Surrogate-model predictions

According to ML-estimated r2SCAN+rVV10, P-4m2 InGaP2(100) [zincblende (110)] on Fm-3m PbTe(110) has a work of separation of 0.47 J/m².
According to ML-estimated r2SCAN+rVV10, R-3c Ni3C(01-12) on P42/mnm MoO2(101) has a work of separation of 2.43 J/m².
According to ML-estimated r2SCAN+rVV10, a film of rhombohedral Zr3O(10-11) on MAX-phase Ti2GaN(0001) has a work of separation of 3.22 J/m².
According to ML-estimated r2SCAN+rVV10, a film of cubic CsH(100) on half-Heusler NdPdBi(100) has a work of separation of 0.66 J/m².
At the ML-estimated r2SCAN+rVV10 level, a film of hexagonal La(0001) on tetragonal PdHg(110) shows a work of separation of 2.41 J/m².
At the ML-estimated r2SCAN+rVV10 level, a film of fcc Cu(110) on cubic FeRh(110) shows a work of separation of 3.53 J/m².
At the ML-estimated r2SCAN+rVV10 level, a film of C15 ScNi2(110) on CsCl-type ThTe(100) shows a work of separation of 3.89 J/m².
At the ML-estimated r2SCAN+rVV10 level, a film of tetragonal Ba2Nb5O9(001) on zinc-blende BeTe(100) (remark: this method failed a lab check: work of separation) shows a work of separation of 1.87 J/m².
According to ML-estimated r2SCAN+rVV10, a film of cubic SnF3(111) on orthorhombic SrCO3(001) has a work of separation of 0.88 J/m².
According to ML-estimated r2SCAN+rVV10, the In(101)/Ca-terminated orthorhombic perovskite-type CaSnO3(010) interface (remark: this method failed a lab check: a work of adhesion's change between two substrates) has a work of separation of 0.75 J/m².
At the ML-estimated r2SCAN+rVV10 level, a film of trigonal Cs2PtC2(10-10) on cubic Cu3NbS4(100) shows a work of separation of 0.75 J/m².
At the ML-estimated r2SCAN+rVV10 level, P-6m2 ZrTe(10-11) on P42/nmc ZrO2(001) (remark: this method failed a lab check: work of separation) shows a work of separation of 1.53 J/m².
At the ML-estimated r2SCAN+rVV10 level, a film of cubic Si(100) on orthorhombic Na3AgO2(001) shows a work of separation of 1.44 J/m².
According to ML-estimated r2SCAN+rVV10, a film of tetragonal Ti2N(110) on AlB2-type YbSi2(11-20) has a work of separation of 3.26 J/m².
According to ML-estimated r2SCAN+rVV10, Fm-3m Cu(100) on P4/nmm LaOCl(001) (remark: this method failed a lab check: work of separation) has a work of separation of 0.49 J/m².
At the ML-estimated r2SCAN+rVV10 level, P4/mmm NbRu(111) on P63/mmc Hf2S(0001) shows a work of separation of 4.68 J/m².